# A fitted model's guesses for known or invented materials (not simulated directly)

| compound | space group | case | functional | remark | transition level above valence band (0/-1) [eV] |
|---|---|---|---|---|---|
| orthorhombic Ca₂Al₂Hf₂O₉ | Pbcn, no. 60 | point defect Mg_Al | ML-r2SCAN with HSE06 band edges | further charges may be stable | 1.54 |
| rhombohedral Sr₇Zr(BO₃)₆ | R3̄, no. 148 | point defect Al_Zr | ML-r2SCAN with HSE06 band edges | further charges may be stable | 1.55 |
| orthorhombic Ba₅Se₄S | Immm, no. 71 | point defect N_Se | ML-r2SCAN+rVV10 with HSE06 band edges | further charges may be stable | 1.85 |
| AlP | F-43m | Se on P's site | ML-HSE06 | further charges may be stable | 2.62 |
| Mn2Se7Br6 | Pnnm | O on Br's site | ML-r2SCAN+rVV10 with HSE06 band edges | further charges may be stable | 0.81 |
| tetragonal Ga₃AlSb₄ | I4̄2m, no. 121 | point defect Sb_Al | ML-HSE06 | further charges may be stable | 1.28 |
| trigonal hafnium diselenide | P3̄m1, no. 164 | point defect Sc_Hf | ML-HSE06 | further charges may be stable | 0.00 |
| monoclinic MgCdSiSbP₃ | Cc, no. 9 | point defect C_Sb | ML-DD-RSH-CAM | further charges may be stable | 0.05 |
| triclinic barium zinc pyrovanadate | P1̄, no. 2 | point defect Va_O | ML-r2SCAN with HSE06 band edges | further charges may be stable | 4.00 |
| Li3Mg2Zn2NbS8 | P-4 | Zn on Li's site | ML-r2SCAN+rVV10 with HSE06 band edges | further charges may be stable | 2.68 |
| cubic hafnium(IV) nitride | I4̄3d, no. 220 | point defect Al_Hf | ML-r2SCAN with HSE06 band edges | further charges may be stable | 0.00 |
| tetragonal La₂MoO₆ | I4₁/acd, no. 142 | point defect C_O | ML-HSE06 | further charges may be stable | 2.88 |